ML estimates for real and hypothetical materials (not first-principles results).

BiFe2ScO6 (R3) was studied in ML-r2SCAN+U, where its average electron effective mass equals 7.2 m_0. a (210)-oriented dibarium trisilicate surface (P21/c) was studied in an ML model of the study of adsorption in HSE06+D4 (starting from r2SCAN's structures), where its HSE06-D4 E_ad of H equals 0.99 eV. Within ML-HSE06, B9P8N (P1) is found to have an estimated band gap of 1.64 eV. Within ML-r2SCAN, amorphous S87Sc13 oxynitride with 9% N (remark: a learned potential made the glass) is found to have an estimated band gap E_g including band-tail states of 3.54 eV. KCo2Cr3S8 (C2/m) was studied in ML-r2SCAN+rVV10, where its modulus of elasticity in shear equals 35.9 GPa. amorphous As18Ga15Se30S37 was studied in ML-r2SCAN+D3 (remark: a learned potential made the glass), where its estimated band gap excluding tail states equals 1.60 eV. Sm4Ru7Ge6 (Im-3m) was studied in ML-r2SCAN, where its modulus of elasticity in shear equals 78 GPa. CaPa2CO4 (I41md) was studied in ML-HSE06, where its estimated band gap equals 2.22 eV. Within ML-r2SCAN+rVV10, the (100) surface of SnBiBS4 (P21) is found to have a surface energy γ of 0.25 J/m2. a (310)-oriented Mg2CdTeS2 surface (Cmc21) (from the bulk band edges) was studied in ML-r2SCAN+rVV10, where its ionization energy equals 6.35 eV. Within an ML model of a dielectric-dependent hybrid+SOC, BaHf0.75Ti0.25O3/Sr0.5Ca0.5Sn0.25Ti0.75O3 on LaSc0.25In0.75O3(001) (remark: this method failed a lab check) is found to have a conduction-band offset (Sr0.5Ca0.5Sn0.25Ti0.75O3 minus BaHf0.75Ti0.25O3) of -0.64 eV. W in Al at 700 K was studied in ML-r2SCAN, where its grain boundary segregation free energy equals -0.35 eV. Within ML-r2SCAN, a (11-20)-oriented ordered Mg0.5Zn0.5Te0.5Se0.5 surface (R3m) is found to have an ionization energy of 5.72 eV. Ag and C on each other's sites in Ag(NH3)CN (Pbcm) (charge: 0) was studied in ML-r2SCAN, where its close anti-site pair energy equals 3.01 eV. a film of NbCrN on N-terminated diamond(100) was studied in ML-r2SCAN with HSE06 band edges (remark: this method failed a lab check), where its φ_Bn equals 3.45 eV. Rb2Ge3S4 (Immm) was studied in ML-r2SCAN and r2SCAN+rVV10, where its high-frequency dielectric constant equals 5.24. Within ML-r2SCAN, Ti2In4Fe6C3 (P3) is found to have a modulus of elasticity in shear of 71 GPa. Ni_{Ga} in Ga2TeS2 (Cc) was studied in ML-HSE06 (remark: further charges may be stable), where its trap level E_t − E_v (0/+) equals 0.01 eV. H_{i} in beta-magnesium pyrovanadate was studied in ML-HSE06 (remark: further charges may be stable), where its trap level E_t − E_v (0/+) equals 2.49 eV. Within ML-r2SCAN, Mg3SrO4 (Cm) is found to have an isotope-pure κ_ph at T = 300 K, averaged over directions (BTE, r2SCAN) of 10.5 W/(m·K). U5Y8 (Imm2) was studied in ML-r2SCAN+rVV10, where its formation energy per atom equals 0.11 eV per atom. Within ML-r2SCAN, La2GaPt (P2/c) is found to have a formation energy per atom of -0.94 eV per atom. Fm-3m CaS(100) on P-3m1 Mg3Nb6O11(0001) was studied in ML-r2SCAN+rVV10 with HSE06 band edges, where its valence-band offset (CaS minus Mg3Nb6O11) equals -2.12 eV. Within ML-HSE06, K15SrO(CN2)7(OH) (Cm) is found to have an estimated band gap of 4.50 eV.